Rough figures, taken from calculations and perturbed at random.

The approximate r²SCAN number for the lowest energy found at a separation of 4.52 Å relative to the nearest-neighbor pair (charge state -1) of the aluminum–vacancy pair in elemental silicon (Si) is 1.42 eV.
For S in place of As or P at the interface of In0.5Ga0.5P on GaAs(001) (1.56×10¹⁴ per cm²), the approximate r²SCAN E_seg (relative to bulk In₀.₅Ga₀.₅P) is -0.01 eV.
We consider the second structural variant of the Σ3(111) Cu boundary with one O atom in interstitial position 1 per 10-fold supercell, for which the approximate r²SCAN segregation energy per defect is -0.5 eV.
The pairing energy for neutral pair from neutral constituents (positive if bound) that approximate HSE06 assigns to gallium-site beryllium neighboring a vacancy on the gallium sublattice in gallium mononitride (GaN) (remark: Be_Ga–v_Ga(0) can rearrange into a lower defect; Be_Ga–v_Ga can rearrange into a lower defect) is 0.6 eV.
